AgBaCeSe3 (Cmcm, no. 63) by ML-r²SCAN and r²SCAN+rVV10 → static dielectric constant 15
Ga4O8Si (C2/m, no. 12), Ga antisite on the Si site by ML-HSE06 (remark: further charges may be stable) → transition level above valence band (+1/0) 0.4 eV
β-AlxIn1−xGaO3 (x = 0.75)–β-Al0.5In0.25Ga1.25O3 heterointerface grown on β-Ga2O3(001) by an ML model of a dielectric-dependent hybrid + spin-orbit coupling (remark: this method failed a lab check) → hole barrier from the first layer into the second -0.1 eV
amorphous Sb95Ga5 oxide by ML-r²SCAN+rVV10 (remark: a learned potential made the glass) → formation energy -1.4 eV/atom